formula & symmetry & system & theory & result \\
\hline
AgAu5Se3 & #15 & - & ML-r2SCAN+rVV10 & CIE L* 71 \\
Cu9La2Mn3P7 & #174 & - & ML-r2SCAN & spin polarization at the Fermi level -6 % \\
ordered RbAl0.25Ga0.75Se0.75S2.25 & #2 & at 300 kelvin & ML-r2SCAN & lattice component of thermal conductivity (κl) 0.5 W/(m K) \\
InPd2Y4Zn & #166 & - & ML-r2SCAN & reflectance (λ = 650 nm) 41 % \\